Properties predicted by machine learning for real and hypothetical materials

When a-Ge51Si15Se34 is calculated with ML-r²SCAN+rVV10 (remark: a learned potential made the glass), the Young's modulus (Y) is 51.0 GPa.